# Neural-network predictions (not first-principles results)

Within ML-DFT (r2SCAN), intermetallic Ta15Ru (space group Pm-3m, #221) is found to have a luminous transmittance of a 10 nm thick film of 30 %.